Within ML-DFT (r2SCAN), largely disordered BeRe on amorphous Al2O3 (remark: a learned potential made the glass; this method failed a lab check) is found to have an eWF of 4.23 eV.

a film of V3Al on HfSiO4 was studied in ML-DFT (r2SCAN) (remark: a learned potential made the glass; this method failed a lab check), where its eWF equals 4.05 eV.